These notes report only estimates from a machine-learned model of what the named methods would give, not calculations or measurements. Some random noise has been added.

For the relaxed separation work for a layer of Ir(111) on a substrate of fluorite-type CeO2(111) with 5.6e14 Cl atoms per square centimetre sandwiched between them (remark: this method failed a lab check: a work of adhesion's change between two substrates), the surrogate r2SCAN+rVV10 value is 0.5 J/m2.
Note on the interface between In(101) and MoB2(10-14) (rhombohedral MoB2 structure) containing S at a coverage of 0.40 ML (remark: this method has passed no lab check, and failed one on pairs that react): work of separation after relaxation with surrogate r2SCAN+rVV10 is about 1.1 J/m².
The surrogate r2SCAN+rVV10 data give the relaxed work of separation (impurity left on the energetically preferred surface) for Ir(111) on ruthenium diboride-type RuB2(110) with Cl at 7.6 atoms per nm² where the two meet (remark: this method has passed no lab check, and failed one on pairs that react) as 0.6 J/m².
The relaxed separation work for a layer of Ni(111) on a substrate of Hf-ended SrHfO3(101) (orthorhombic perovskite structure) with S at a coverage of 0.46 ML sandwiched between them (remark: not checked against measurements), according to surrogate r2SCAN, is 0.04 J/m².
System: In(101) on ZrO2(210) (polar orthorhombic hafnia structure) with Mg at 0.33 monolayer coverage between them (remark: not checked against measurements); functional: surrogate r2SCAN; relaxed work of separation (cost per unit area of detaching the film, with the impurity on the more favourable face): about 1.06 J/m2.
